Surrogate-model predictions

Calculations on a C–Ta defect pair (C_Ca–Ta_Ca) in CaF2 (Fm-3m) with estimated HSE06 hybrid DFT (remark: shallow levels aren't counted) yield a (4+/3+) level's depth below the conduction band minimum of 5.46 eV.